Estimates for ideal, clean interfaces

Task: estimate the ML-predicted r²SCAN+rVV10 result for P63/mmc MgMoN2(10-12) on Fm-3m CaSe(100).
Answer: work of separation 0.7 J/m²

Task: estimate the ML-predicted r²SCAN+rVV10 result for the cubic YPt2 (111)/cubic PrCd (100) interface.
Answer: work of separation 3.2 J/m²

Task: estimate the ML-predicted r²SCAN+rVV10 result for the orthorhombic Ga (100)/orthorhombic SrCaSi (100) interface (remark: this method failed a lab check: work of separation).
Answer: work of separation 1.4 J/m²

Task: estimate the ML-predicted r²SCAN+rVV10 result for Cmcm NbB(010) on Pnnm Zr2Se(100).
Answer: work of separation 2.8 J/m²

Q: What does ML-predicted r²SCAN+rVV10 give for the cubic Al (111)/cubic Li2AgSb (110) interface (remark: this method failed a lab check: work of separation)?
A: The work of separation is 1.1 J/m².

Q: What does ML-predicted r²SCAN+rVV10 give for the rhombohedral Bi (01-15)/tetragonal FePd (101) interface?
A: The work of separation is 1.8 J/m².

Task: estimate the ML-predicted r²SCAN+rVV10 result for the tetragonal Nb5Te4 (100)/cubic TaN (100) interface.
Answer: work of separation 0.7 J/m²

Q: What does ML-predicted r²SCAN+rVV10 give for the orthorhombic TaB (010)/cubic Cr (110) interface?
A: The work of separation is 4.9 J/m².